Output of a DFT surrogate for known or invented materials (not first-principles results).

Ta4Si (Cmcm, orthorhombic); ML-r²SCAN+rVV10; B0 219 GPa
KVHBP2O9 (P-1, triclinic), hydrogen interstitial migration, ion charge: 2, path: the easiest; ML-r²SCAN+U on a learned potential's paths; migration barrier 0.62 eV
Dy2CuS(310) surface (Cmcm, orthorhombic); ML-r²SCAN+rVV10; specific surface energy 1.14 J m⁻²
Y16Nb3Ga2Cu7Ru2 (Cmcm), (111) surface; ML-r2SCAN; work function 3.06 eV
Sc10Si3Ge2O5 (P-3m1); ML-r2SCAN; formation energy from the elements -1.97 eV atom⁻¹
InCrN2 (R-3m, rhombohedral); ML-r2SCAN; predicted VBM–CBM gap 1.05 eV
Zr2Pt3Sn5(010) surface (Ibam, orthorhombic); ML-r2SCAN; work function 4.35 eV
Na3Ti2Ge4N9(131) surface (C2/m, monoclinic); ML-r2SCAN; valence band maximum below the vacuum level 4.49 eV
KNO3(11-20) [R3m]/InGaAs2(112) [P-4m2] [zincblende (110)] heterostructure; ML-r²SCAN+rVV10 with HSE06 band edges; valence-band offset (film minus the substrate) -3.95 eV
crystalline Ag3Ti/HfO2 interface, interfacial oxygen 2 nm⁻²; ML-r2SCAN (remark: a learned potential made the glass; this method failed a lab check); effective work function 4.16 eV
MgMn3O7(0001) surface (R-3, rhombohedral), from the bulk band edges; ML-r²SCAN+U; valence band maximum below the vacuum level 7.68 eV
Ba3HoTaZn9Rh4 (Cmc21); ML-r2SCAN; modulus of elasticity in shear 23.1 GPa
MoN on F-terminated diamond(001); ML-r²SCAN with HSE06 band edges (remark: this method failed a lab check); barrier height ΦBn 1.11 eV
Ba6CeO8 (Imma); ML-PBE0; predicted VBM–CBM gap 4.64 eV
RbAlGeO4 (P31c); ML-r2SCAN; electron band mass 0.46 mₑ
RaFe4O7 (P63/m, hexagonal), at 300 kelvin; ML-r²SCAN+U; isotopically pure lattice thermal conductivity 4.6 W/m·K
monolayer MoSSe (S side down) on NbS2; ML-r²SCAN+rVV10; unrelaxed work of adhesion 0.34 J m⁻²
amorphous La63Hf37 oxide; ML-r²SCAN+rVV10 (remark: a learned potential made the glass); E 96 GPa
Bi3IrRu3Rh3O21(10-2) surface (P1, triclinic); ML-RPBE; ΔE_O (RPBE) 2.19 eV
non-crystalline P13Se29S58; ML-r²SCAN+rVV10 (remark: a learned potential made the glass); volumetric mass density 2.68 g/cm3
Fe7Ir(104) surface (I4/mmm, tetragonal); ML-r2SCAN; work function 4.18 eV
Al0.125Ga0.875As0.375Sb0.625/InxGa1−xAs (x = 0.625) heterojunction, (001) orientation, at the in-plane lattice constant of InP; ML-HSE06 + spin-orbit coupling (remark: this method failed a lab check); valence-band offset (first layer minus the second layer) 0.43 eV
RhIr5Si4 (C2/m); ML-r2SCAN; predicted VBM–CBM gap 0.00 eV
KZn(SiO3)(OH) (Pmn21, orthorhombic), hydrogen vacancy (V(H)); ML-r²SCAN with HSE06 band edges (remark: further charges may be stable); charge-state transition level (0/-) referenced to the VBM 1.89 eV
Mg10Cr3Co2H18Br12 (C2/c, monoclinic), at 300 kelvin; ML-r2SCAN; isotopically pure lattice thermal conductivity 1.29 W/m·K
iridium (Fm-3m, cubic), dilute-limit Si incorporation; ML-r2SCAN; impurity solution energy relative to its pure element -0.43 eV
Fe2GeP (R3m, rhombohedral); ML-r2SCAN; plasma frequency ωp 2.78 eV
zinc metasilicate (C2/c, monoclinic), lithium atom occupying a zinc lattice site (Li(Zn)); ML-DD-RSH-CAM (remark: further charges may be stable); charge-state transition level (0/-) referenced to the VBM 2.50 eV
double-layer VTe2; ML-r²SCAN+rVV10 (remark: this method failed a lab check); energy per unit area required to separate the layers 0.361 J m⁻²
β-Ga2O3/β-Al0.25In0.5Ga1.25O3 on β-Ga2O3(001); an ML model of a dielectric-dependent hybrid + spin-orbit coupling (remark: this method failed a lab check); valence-band offset (first layer minus the second layer) -0.19 eV
SrV3O8 (C2/c, monoclinic); ML-r²SCAN+U+rVV10; B0 68 GPa
double-layer RhNiTe4; ML-r²SCAN+rVV10 (remark: this method failed a lab check); energy per unit area required to separate the layers 0.743 J m⁻²